# A fitted model's guesses for materials that may not exist

## Bi8Ir7MnO32 (P1, #1)
ML-DFT-r2SCAN results
plasma frequency: 1.14 eV

## Ge2MgPt2 (Pbcn, #60)
ML-DFT-r2SCAN results
plasma frequency: 4.07 eV

## AuBa4In2 (I4/mmm, #139)
ML-DFT-r2SCAN results
plasma frequency: 2.72 eV

## As2Cd2Fe2Mg31 (R-3m, #166)
ML-DFT-r2SCAN results
plasma frequency: 3.37 eV

## IrMgRhTa (F-43m, #216)
ML-DFT-r2SCAN results
plasma frequency: 4.46 eV

## Ir12TaTi3 (P4/mmm, #123)
ML-DFT-r2SCAN results
plasma frequency: 5.28 eV

## Ag4Ga2Hf3 (C2/m, #12)
ML-DFT-r2SCAN results
plasma frequency: 3.96 eV

## Mn6Pd5Ag (Immm)
ML-DFT-r2SCAN results
plasma frequency: 3.36 eV

## Ni2SiY (P63/mmc, #194)
ML-DFT-r2SCAN results
plasma frequency: 5.14 eV

## Ir2Ni3Rh (Fddd, #70)
ML-DFT-r2SCAN results
plasma frequency: 4.11 eV

## Ge6Mg5MnNi6Si3 (P6/mmm, #191)
ML-DFT-r2SCAN results
plasma frequency: 3.49 eV

## C2CaCoRu (I-4m2, #119)
ML-r2SCAN, from the Fermi surface results
mean plasma frequency: 3.76 eV

## Ni2Sn3 (P63/mmc, #194)
ML-DFT-r2SCAN results
plasma frequency: 5.76 eV

## Fe2RhSc3 (Cmc21, #36)
ML-DFT-r2SCAN results
plasma frequency: 2.20 eV

## CuGa2Pd4Ta (C2/m, #12)
ML-DFT-r2SCAN results
plasma frequency: 4.25 eV

## Pd2SbSe4 (C2/m, #12)
ML-DFT-r2SCAN results
plasma frequency: 3.14 eV

## Fe5Ni4 (I4/mmm, #139)
ML-DFT-r2SCAN results
plasma frequency: 6.29 eV

## NiSiTm (Pnma, #62)
ML-DFT-r2SCAN results
plasma frequency: 3.65 eV

## Ce4Ga6Ge9Zn12Zr2 (Pmm2, #25)
ML-DFT-r2SCAN results
plasma frequency: 2.63 eV

## Ni5Te4 (P21/c)
ML-DFT-r2SCAN results
plasma frequency: 3.18 eV

## Cr2N2Rh (I4/mmm, #139)
ML-DFT-r2SCAN results
plasma frequency: 3.56 eV

## Pt9Ag17Al (R3m)
ML-DFT-r2SCAN results
plasma frequency: 5.05 eV

## Y2MgGa2Ag3 (P-42m)
ML-DFT-r2SCAN results
plasma frequency: 4.36 eV

## Al5Ir6Mn (Cmmm, #65)
ML-DFT-r2SCAN results
plasma frequency: 3.76 eV